Q: What does ML-r2SCAN+rVV10 with HSE06 band edges give for Al(111) on WO3(001) (monoclinic tungsten trioxide structure)?
A: The electron barrier is 0.04 eV.

Task: estimate the ML-r2SCAN+rVV10 with HSE06 band edges result for the interface between RuAl (110) and Li3PO4 (010).
Answer: electron barrier 4.10 eV

Task: estimate the ML-r2SCAN+rVV10 with HSE06 band edges result for the interface between Ir (111) and WO3 (001).
Answer: electron barrier 0.31 eV

Task: estimate the ML-r2SCAN+rVV10 with HSE06 band edges result for the interface between Pd (001) and ThO2 (110).
Answer: electron barrier 3.66 eV